Formula	Space group	System	Method	Remark	Result
monolayer hafnium disulfide/molybdenum(110) interface	-	-	ML-r2SCAN+rVV10 with HSE06 band edges	this method failed a lab check	electron barrier 0.41 eV
Ni2InAlO5	Cmmm, orthorhombic	-	ML-r2SCAN+U	-	predicted band gap 2.24 eV
Y6SnGe6Mo	C2/m, monoclinic	-	ML-DFT-r2SCAN	-	formation energy -0.80 eV/atom
Cu2MnHfTe4	R-3m, rhombohedral	-	ML-r2SCAN+rVV10	-	predicted band gap 0.00 eV
Sr2CaP2	Cmc2_1, orthorhombic	Va(P) defect, in the growth that favours it most	ML-r2SCAN+rVV10 with HSE06 band edges	further charges may be stable	formation energy with Fermi level in mid gap 0.77 eV
triclinic Ti2Sn2Bi10O21	P-1	Nd-on-Sn substitution	ML-DFT-HSE06	further charges may be stable; 4f levels left out	transition level above valence band (+1/0) 1.34 eV
Pnma lanthanum indate (100)/I-42d zinc germanium phosphide (110) interface	-	-	ML-r2SCAN+rVV10 with HSE06 band edges	-	valence offset (film less substrate) -2.48 eV
Cu2NbO3(PO4)	Cm, monoclinic	-	ML-r2SCAN+U	without LO-TO splitting	highest zone-center phonon 1087 cm-1
Ag3Hg(AsO4)Te	P2_13, cubic	-	ML-r2SCAN and HSE06	-	electronic permittivity 6.08
C	P63/mmc	dilute Si solute	ML-r2SCAN+rVV10	-	heat of solution from its element 4.62 eV
Ca3Hg	Pnma	-	ML-DFT-r2SCAN	-	bulk modulus 23.9 GPa
TiF4 (titanium tetrafluoride)	I4/mmm, tetragonal	(213) facet	ML-r2SCAN+rVV10	-	ionization potential 10.27 eV